crystal, symmetry, theory, formation energy [eV atom⁻¹]
Sc4ZnS2, Cmcm, ML-r²SCAN+rVV10, -1.37